ML-r2SCAN gives HfTiZnO5 (space group P21) (at 300 K) an isotopically pure κph of 4 W/(m K).

ML-r2SCAN gives Ba2SrZn3Te2SO3 (space group P63mc) (at 300 K) an isotopically pure κph of 2.9 W/(m K).

ML-r2SCAN predicts that triclinic Ga2Cu3RaSb2O12 (space group P-1, no. 2) (temperature: 300 K) has an isotopically pure κph of 7 W/(m K).

ML-r2SCAN predicts that trigonal GePbO4 (space group P3121, no. 152) (temperature: 300 K) has an isotopically pure κph of 2.0 W/(m K).

ML-r2SCAN+rVV10 predicts that rhombohedral PbSiO3 (space group R-3, no. 148) has a directionally averaged lattice thermal conductivity κl at room temperature for a monoisotopic composition (Peierls–Boltzmann equation, r2SCAN) of 16 W/(m K).

ML-r2SCAN gives stannite-type SnMgCu2S4 (temperature: 300 K) an isotopically pure κph of 6 W/(m K).

ML-r2SCAN gives trigonal Sc4In2O9 (space group P-3c1, no. 165) (temperature: 300 K) an isotopically pure κph of 9 W/(m K).

ML-r2SCAN+U gives trigonal Ni2SrF6 (space group P-31m, no. 162) (temperature: 300 K) an isotopically pure κph of 5 W/(m K).

ML-r2SCAN gives orthorhombic Ba8Sb3IrW2O23 (space group P21212, no. 18) a directionally averaged lattice thermal conductivity κl at room temperature for a monoisotopic composition (Peierls–Boltzmann equation, r2SCAN) of 1.5 W/(m K).

ML-r2SCAN+rVV10 gives orthorhombic GaIn2N3 (space group Pmn21, no. 31) a directionally averaged lattice thermal conductivity κl at room temperature for a monoisotopic composition (Peierls–Boltzmann equation, r2SCAN) of 66 W/(m K).

ML-r2SCAN+rVV10 gives PmP2O6Br (space group P43212) a directionally averaged lattice thermal conductivity κl at room temperature for a monoisotopic composition (Peierls–Boltzmann equation, r2SCAN) of 1.6 W/(m K).

ML-r2SCAN+rVV10 predicts that orthorhombic InSrPSe (space group Pmn21, no. 31) (temperature: 300) has a directionally averaged lattice thermal conductivity κl at room temperature for a monoisotopic composition (Peierls–Boltzmann equation, r2SCAN) of 3.0 W/(m K).

ML-r2SCAN predicts that BeB2S4 (space group I-4) (temperature: 300) has a directionally averaged lattice thermal conductivity κl at room temperature for a monoisotopic composition (Peierls–Boltzmann equation, r2SCAN) of 58 W/(m K).

ML-r2SCAN predicts that triclinic Bi3CrSb4Te4S8 (space group P-1, no. 2) has a directionally averaged lattice thermal conductivity κl at room temperature for a monoisotopic composition (Peierls–Boltzmann equation, r2SCAN) of 0.9 W/(m K).

ML-r2SCAN+U predicts that FeGeF7 (space group P42/mmc) (at 300 K) has an isotopically pure κph of 4 W/(m K).

ML-r2SCAN predicts that trigonal Mg6Si4C4O7 (space group P-3m1, no. 164) (temperature: 300 K) has an isotopically pure κph of 24 W/(m K).

ML-r2SCAN+rVV10 gives monoclinic K2TeS4 (space group C2/m, no. 12) a directionally averaged lattice thermal conductivity κl at room temperature for a monoisotopic composition (Peierls–Boltzmann equation, r2SCAN) of 1.3 W/(m K).

ML-r2SCAN gives Mg6ZrO8 (space group P63) a directionally averaged lattice thermal conductivity κl at room temperature for a monoisotopic composition (Peierls–Boltzmann equation, r2SCAN) of 7 W/(m K).

ML-r2SCAN gives triclinic SnZnBa4Ge2O7 (space group P-1, no. 2) (temperature: 300 K) an isotopically pure κph of 1.4 W/(m K).

ML-r2SCAN+rVV10 gives orthorhombic MnNdCsS3 (space group Cmcm, no. 63) a directionally averaged lattice thermal conductivity κl at room temperature for a monoisotopic composition (Peierls–Boltzmann equation, r2SCAN) of 1.8 W/(m K).

ML-r2SCAN gives orthorhombic TaCu2BiS4 (space group Ama2, no. 40) a directionally averaged lattice thermal conductivity κl at room temperature for a monoisotopic composition (Peierls–Boltzmann equation, r2SCAN) of 1.2 W/(m K).

ML-r2SCAN+U gives Hg2S2O7 (space group C2) (at 300 K) an isotopically pure κph of 0.8 W/(m K).

ML-r2SCAN+U gives monoclinic TiCrLaCaO6 (space group Pc, no. 7) (temperature: 300 K) an isotopically pure κph of 5 W/(m K).

ML-r2SCAN gives orthorhombic ZnMg2S3 (space group Cmc21, no. 36) (temperature: 300) a directionally averaged lattice thermal conductivity κl at room temperature for a monoisotopic composition (Peierls–Boltzmann equation, r2SCAN) of 15 W/(m K).